{"compound": "FeAsTe", "space_group": "#12", "system": "V_As defect", "method": "ML-HSE", "remark": "further charges may be stable", "transition level below conduction band (+1/0) [eV]": 0.63}